Crystal, Symmetry, Case, Functional, Remark, Result
amorphous Al62Hf20Si18 oxynitride with 45% N, -, -, ML-r²SCAN+rVV10, a learned potential made the glass, energy of formation from the elements -2.36 eV atom⁻¹
TlNi2Bi, P6/mmm, (10-12) surface, ML-DFT (r2SCAN), -, work function Φ 4.04 eV
CuRu, "P6_3/mmc, no. 194", (11-22) facet, ML-RPBE, -, energy of hydrogen adsorption with the revised Perdew–Burke–Ernzerhof (RPBE) functional -0.39 eV
"In0.4375Ga0.5625As0.5P0.5/Zn0.5625Cd0.25Mg0.1875Se heterojunction, strained to InP (001)", -, -, ML-HSE06+SOC, this method failed a lab check, conduction band offset ΔEc (positive if lower in In0.4375Ga0.5625As0.5P0.5) 0.23 eV
CaMg2As2(0001) [P-3m1]/WSi2(110) [I4/mmm] interface, -, -, ML-r²SCAN+rVV10, this method failed a lab check, work of separation 1.54 J/m^2
"YAlO3(001) [Pnma]/Sc2O2S(0001) [P6_3/mmc] heterojunction, lattice match 2", -, -, ML-r²SCAN+rVV10 with HSE06 band edges, -, valence band offset ΔEv (positive if lower in Sc2O2S) -1.77 eV
Li3Cd2Zn2NbS8, "P-4, no. 81", (001) facet, ML-DFT (r2SCAN), -, γ_surf 0.46 J/m^2
Co3Au2HgSn2, Fmmm, (001) surface, "ML-BEEF-vdW, on RPBE's structures", -, O adsorption energy (BEEF-vdW) 2.38 eV
Hf(0001)/ML PtTe2, -, -, ML-r²SCAN+rVV10 with HSE06 band edges, this method failed a lab check, electron Schottky barrier 1.01 eV
"melt-quenched amorphous SiO2-P2O5-Ga2O3 (21.1 mol% P2O5 and 19.7 mol% Ga2O3, balance SiO2)", -, -, ML-r²SCAN+rVV10, a learned potential made the glass, energy of formation from the elements -2.53 eV atom⁻¹
Ba2As2SeO9, P-1, -, ML-hybrid DFT (HSE06), -, electronic dielectric constant 2.92
amorphous Zn60Ta20Si20 oxide, -, -, ML-r²SCAN+rVV10, a learned potential made the glass, energy of formation from the elements -2.32 eV atom⁻¹
ZrS2(0001) [P-3m1]/InGaO3(0001) [P6_3/mmc] interface, -, -, ML-r²SCAN+rVV10, this method failed a lab check, work of separation 0.29 J/m^2
"melt-quenched amorphous Al2O3-ZrO2-SrO (42.3 mol% ZrO2 and 11.7 mol% SrO, balance Al2O3)", -, -, ML-r²SCAN with HSE06's shift, a learned potential made the glass; this method failed a lab check, estimated Tauc gap 5.54 eV
BeGa2VF6, "I4/mmm, no. 139", -, ML-hybrid DFT (HSE06), -, electronic dielectric constant 2.85
Ti2Ru2Sn2N, C2/m, -, ML-DFT (r2SCAN), -, K0 145 GPa